1. NbBi$_{10}$Ru (11$\bar{2}$0) surface (space group P$\bar{3}$m1, #164): ML-r2SCAN+D4 work function Φ 4.0 eV
2. Hf$_{3}$Ta$_{3}$Ti$_{2}$V$_{2}$Mo$_{10}$ (space group P4/mmm, #123): ML-DFT (r2SCAN) estimated bandgap 0.0 eV
3. C$_{10}$H$_{13}$Cl$_{2}$N$_{3}$O$_{4}$ (space group Pnma, #62): ML-r2SCAN+rVV10 m$_{h}$* 7 mₑ
4. Ga$_{3}$Nb$_{7}$ (510) surface (space group C2/m, #12): ML-DFT (r2SCAN) work function Φ 4.4 eV